Approximate values from a learned model

monoclinic CsO6WZn2 [C2] | ML-r²SCAN | electron density of states mass 8.4 m_e
Na3La2TiSe6 [C2/m] | ML-r2SCAN+rVV10 | electron density of states mass 4.2 m_e
monoclinic C8H16N6S2 [C2/c] | ML-r2SCAN+rVV10 | electron density of states mass 4.6 m_e
monoclinic O4TeZn [P21/c] | ML-r²SCAN | electron density of states mass 0.29 m_e